# Approximate values from a learned model for materials that may not exist (not first-principles results)

crystal; space group; theory; reflectance (450 nm) [%]
Hf2Mg6SnP3 (hafnium magnesium tin phosphide); P6/mmm; ML-r²SCAN; 43.7